Compound; Space group; Case; Method; Remark; Result
HfMoTc; Imma; (101) surface; ML-DFT-r2SCAN; -; specific surface energy 2.93 J m-2
KNbO3/AgNbO3 heterojunction, strained to SrTiO3 (001); -; -; an ML model of a dielectric-dependent hybrid+SOC; this method failed a lab check; CBO (AgNbO3 relative to KNbO3) 0.08 eV
InP/Zn0.1875Cd0.8125Se0.5625Te0.4375 heterojunction, strained to GaSb (001); -; -; ML-HSE06+SOC; this method failed a lab check; VBO (InP relative to Zn0.1875Cd0.8125Se0.5625Te0.4375) 0.06 eV
Ba2TeCl2; I4/mmm; -; ML-r²SCAN+rVV10; -; CBM effective mass 0.63 m0
(110)-oriented Tl2CrCl4 surface; I4/mmm; -; ML-r²SCAN+rVV10; -; specific surface energy 0.24 J m-2
HfOSe; P213; -; an ML model of an optimally tuned hybrid with spin-orbit coupling; -; estimated energy band gap 3.46 eV
YMn6Ge6; Amm2; (Mn_Ge + Ge_Mn) defect complex, charge: 0; ML-DFT-r2SCAN; -; ΔE for site exchange of a nearby atom pair 1.97 eV
Pd2TiSn; I4/mmm; -; ML-DFT-r2SCAN; -; plasma frequency 2.94 eV
K2TiTeO6; R3; -; ML-DFT-r2SCAN; -; clamped-ion permittivity ε∞ computed with the r2SCAN functional 3.38
a-S0.67Ga0.19In0.14; -; -; ML-r²SCAN+rVV10; a learned potential made the glass; formation energy E_f -0.54 eV/atom
Ca2Ti4In2Fe2N7; P4/mmm; -; ML-DFT-r2SCAN; -; estimated energy band gap 0.00 eV
NbSe2/monolayer Sb2Te3; -; -; ML-r²SCAN+rVV10; -; energy per unit area to separate the interface into unrelaxed slabs 0.31 J m-2
Dy(OH)3; P63/m; -; ML-r²SCANh; without LO-TO splitting; highest phonon wavenumber at q = 0 (without LO–TO splitting) 3775 cm^-1
SeV2O6; C2/c; (110) surface, from the bulk band edges; ML-DFT-r2SCAN; -; VBM depth below vacuum 7.07 eV
NaYSnO4; Pnma; -; ML-r²SCAN+rVV10; -; estimated energy band gap 3.36 eV
a-Se0.65Ga0.26Ge0.09; -; -; ML-r²SCAN with HSE06's shift; "a learned potential made the glass; this method failed a lab check"; estimated Tauc gap 1.60 eV